# A fitted model's guesses for materials that may not exist (not first-principles results)

[ML-r2SCAN] Cs8Ti4Cr9Mo3O48 (No. 166): conduction-band effective mass = 5.3 m₀
[ML-r2SCAN] Cr3N4 (No. 194), (10-12) facet: surface energy γ = 2.30 J/m^2
[ML-HSE06] TiPO4 (No. 88) (remark: without LO-TO splitting): highest-frequency Γ mode without LO–TO splitting = 1080 1/cm
[ML-r2SCAN+rVV10] C12H13BrV2O3 (No. 4): heat of formation = -0.34 eV per atom